Machine-learning estimates, not calculations

When the cubic TiRu (111)/C40 TaGe2 (0001) interface is calculated with ML-predicted r2SCAN+rVV10, the work of separation is 4.3 J/m².
When CuAu(101) on TiAl-ended Ti3AlN(111) (antiperovskite structure) is calculated with ML-predicted r2SCAN+rVV10 (remark: this method has passed no lab check, and failed one on pairs that react), the work of separation is 3.65 J/m².
We ran ML-predicted r2SCAN+rVV10 on a CuAu (101) coating on La-terminated La2SiO5 (010) (X1 oxyorthosilicate type) (remark: this method failed a lab check: a work of adhesion's change between two substrates) and found that its work of separation is 0.94 J/m².
When the B2 YAg (110)/tetragonal HfO2 (100) interface is calculated with ML-predicted r2SCAN+rVV10 (remark: this method failed a lab check: work of separation), the work of separation is 2.58 J/m².
We ran ML-predicted r2SCAN+rVV10 on C2/m NbAs2(20-1) on I4/mmm Li2CN2(100) (remark: this method failed a lab check: work of separation) and found that its work of separation is 0.5 J/m².
We ran ML-predicted r2SCAN+rVV10 on P-3m1 NiTe2(0001) on P-3m1 Ti2O(0001) and found that its work of separation is 2.75 J/m².
We ran ML-predicted r2SCAN+rVV10 on Pm-3n V3Ge(110) on Fm-3m Co2MnSi(110) and found that its work of separation is 4.77 J/m².
We ran ML-predicted r2SCAN+rVV10 on P63/mmc TiSe(10-10) on Cmcm ZrSi(010) and found that its work of separation is 1.22 J/m².
We ran ML-predicted r2SCAN+rVV10 on the fcc Al (111)/β′-TaRu (101) interface and found that its work of separation is 3.47 J/m².
When a Cd (0001) coating on CaWO4 (001) (scheelite type) is calculated with ML-predicted r2SCAN+rVV10 (remark: this method failed a lab check: a work of adhesion's change between two substrates), the work of separation is 0.36 J/m².
We ran ML-predicted r2SCAN+rVV10 on the cubic LaSn3 (100)/tetragonal CoPt (101) interface and found that its work of separation is 2.81 J/m².
We ran ML-predicted r2SCAN+rVV10 on the rhombohedral NiTiO3 (10-11)/spinel ZnAl2S4 (100) interface and found that its work of separation is 1.13 J/m².